At the ML model of the study of a defect (r2SCAN, against HSE06's band edges) level, a Sc_Ta center in calcium tantalum oxide CaTaO4 (#2) (remark: further charges may be stable) shows a defect's formation energy in mid-gap, under the growth that favours it of 0.22 eV.
At the ML-r2SCAN+rVV10 with HSE06 band edges level, an As_Se center in Cd2S2Se6Si3 (#3) (at the allowed chemical potentials that minimize its formation energy) (remark: further charges may be stable) shows a formation energy with Fermi level in mid gap of 0.95 eV.
At the ML-r2SCAN meta-GGA level, Y and W on each other's sites in YW7 (Im-3m) (charge: 0) shows an energy to exchange two nearby atoms of 2.35 eV.
According to ML-HSE06 hybrid DFT, melt-quenched amorphous Ga–Ge–Sb–S (21 at.% Ga, 4 at.% Ge, 5 at.% Sb and 70 at.% S) (remark: a learned potential made the glass) has a predicted gap without tail states of 2.30 eV.